Au₃Sr₇ (P6₃mc) / ML-r²SCAN / magnetic moment: 0.061 μB per atom
KSe (dipotassium diselenide) (R3̄m) / ML-r2SCAN+rVV10 / magnetic moment: 0.000 μB per atom
CaCu₂Ni₃ (P6/mmm) / ML-r²SCAN / magnetic moment: 0.103 μB per atom
Hf₆In₁₁Nb₄Sn (P6̄2m) / ML-r²SCAN / magnetic moment: 0.000 μB per atom
Ba₁₂C₉Pd₄Sb₆ (P3̄1m) / ML-r²SCAN / magnetic moment: 0.000 μB per atom
Na9CoSi6O18 (R-3) / ML-r2SCAN+rVV10 / magnetic moment: 0.003 μB per atom
GaMg₁₄Pd (C2/m) / ML-r²SCAN / magnetic moment: 0.000 μB per atom
CaO₄Rb₆ (P6₃mc) / ML-HSE06 / magnetic moment: 0.000 μB per atom
Al3N (R-3m) / ML-r2SCAN+rVV10 / magnetic moment: 0.000 μB per atom
Al₄FePt₁₅ (R3̄m) / ML-r²SCAN / magnetic moment: 0.033 μB per atom
Ca₃Ni₈Sc₅ (Pm3̄m) / ML-r²SCAN / magnetic moment: 0.001 μB per atom
Eu₂Na₃P₂SSr (Amm2) / ML-r2SCAN+rVV10 / magnetic moment: 1.560 μB per atom
VHfScSi6 (I4mm) / ML-r²SCAN / magnetic moment: 0.000 μB per atom
CsGePuS6 (P312) / ML-r2SCAN+U / magnetic moment: 0.238 μB per atom
B₃O (P4/nmm) / ML-PBEsol / magnetic moment: 0.000 μB per atom
Ga₂In₂Sr₃ (C2/m) / ML-r²SCAN / magnetic moment: 0.001 μB per atom